Estimates, from a fitted model

Each compound, then its ML-estimated cell parameter a [angstroms]
RbGaTe<sub>2</sub> (I4/mcm): 9.05
Na<sub>4</sub>ZnAs<sub>2</sub> (R-3m): 5.113
LiCdAs (P4/nmm): 5.937
Ca<sub>0.0099</sub>Pb<sub>0.3201</sub>Cd<sub>0.541</sub>Sr<sub>0.129</sub>F<sub>2</sub> (Fm-3m): 6.019
PrPd9Ge4 (I4/mcm): 7.84
ZnBi<sub>2</sub>O<sub>4</sub> (P4<sub>2</sub>/mbc): 8.96
Ba<sub>3</sub>Cu<sub>2</sub> (P4<sub>2</sub>/mnm): 9.19
Nd<sub>0.93</sub>Gd<sub>0.07</sub>AlO<sub>3</sub> (R-3c): 5.798
GdPbPt (P-62m): 7.71
SrCu<sub>3</sub>H<sub>6</sub>O<sub>6</sub>Cl<sub>2</sub> (R-3m): 6.80
SrYGaO<sub>4</sub> (I4/mmm): 3.992
Tb<sub>9</sub>W<sub>5</sub>O<sub>5</sub> (P4/n): 7.24
YbFe2Zn19.03Cd0.97 (Fd-3m): 12.58
GeSnSc2Te5 (P-3m1): 5.756
PNi<sub>3</sub>Te<sub>4</sub> (P-43m): 5.368
Ta<sub>0.8</sub>Mo<sub>0.2</sub>B<sub>2</sub> (P6/mmm): 3.109
HfNO (P4/nmm): 4.597
PbSbN<sub>2</sub>I (I4/mmm): 5.559
YbRh1.8Ni0.2Si2 (I4/mmm): 4.171
SbH<sub>8</sub>I<sub>6</sub>N<sub>2</sub> (I4<sub>1</sub>/amd): 8.83
NH4MgF3 (Pm-3m): 5.475
Ba3MnIr2O9 (P63/mmc): 5.717
OZn(SCN)4 (I-4): 11.95
NbRhSi<sub>0.75</sub>In<sub>0.25</sub> (P6<sub>3</sub>/mmc): 6.171